At the ML-DFT (r2SCAN) level, the (001) surface of Ca2P2O5 in Cmcm shows a surface energy per unit area of 0.3 J m⁻².
At the ML-DFT (r2SCAN) level, the (11-1) surface of Zr3Al2Si in C2/c shows a surface energy per unit area of 1.8 J m⁻².
At the ML-DFT (r2SCAN) level, the (101̄0) face of cesium acetylide in P6̄2m shows a surface energy per unit area of 0.2 J m⁻².
According to ML-DFT (r2SCAN), the (111) surface of Bi6TeO12 in C2/m has a surface energy per unit area of 0.5 J m⁻².
According to ML-DFT (r2SCAN), the (0001) face of TiRh₁₁ intermetallic in P3̄m1 has a surface energy per unit area of 2.0 J m⁻².
At the ML-DFT (r2SCAN) level, the (11-23) surface of MgPd3Ti2 in P6/mmm shows a surface energy per unit area of 1.6 J m⁻².
At the ML-DFT (r2SCAN) level, the (110) surface of ScMnRh2 in P4/mmm shows a surface energy per unit area of 1.9 J m⁻².
According to ML-DFT (r2SCAN), the (202̄3) face of hafnium zirconium indium nitride (Hf₃Zr₃In₃N₅) in P6₃/mmc has a surface energy per unit area of 1.5 J m⁻².
At the ML-DFT (r2SCAN) level, the (21-30) surface of SrCuZn4 in P-6m2 shows a surface energy per unit area of 1.0 J m⁻².
According to ML-r²SCAN+rVV10, the (100) surface of BiCdO2F in P21/m has a surface energy per unit area of 0.5 J m⁻².
At the ML-DFT (r2SCAN) level, the (0001) face of sodium silver phosphide (Na₂AgP) in P6₃/mmc shows a surface energy per unit area of 0.4 J m⁻².
According to ML-r²SCAN+rVV10, the (210) face of K₂PtTeSe in Pnma has a surface energy per unit area of 0.5 J m⁻².
At the ML-r²SCAN+D4 level, the (10-13) surface of Tm3N2 in P-3m1 shows a surface energy per unit area of 1.4 J m⁻².
At the ML-r²SCAN+rVV10 level, the (101̄0) face of NbIr₃ intermetallic in P6₃/mmc shows a surface energy per unit area of 3.4 J m⁻².
At the ML-r²SCAN+U+rVV10 level, the (210) surface of Sr2VO4 in Pna21 shows a surface energy per unit area of 1.0 J m⁻².
According to ML-r²SCAN+rVV10, the (101̄1) face of SrCdSbBr in R3̄m has a surface energy per unit area of 0.5 J m⁻².